amorphous silicon indium oxynitride (In/(Si+In) = 0.07, N/(N+O) = 0.18) | ML-DFT (r2SCAN) (remark: a learned potential made the glass) | static k value: 5.2
Sc₅Ir₄ [Pnma], (1 2 1) surface | ML-DFT (r2SCAN) | E_vac − EF: 3.4 eV
amorphous hafnium zirconium oxynitride (Zr/(Hf+Zr) = 0.05, N/(N+O) = 0.47) | ML-r²SCAN with HSE06's shift (remark: a learned potential made the glass; this method failed a lab check) | estimated Tauc gap: 3.2 eV
Ca₄BiAsO [I4mm] | ML-DFT (r2SCAN) | bulk modulus B0: 52 GPa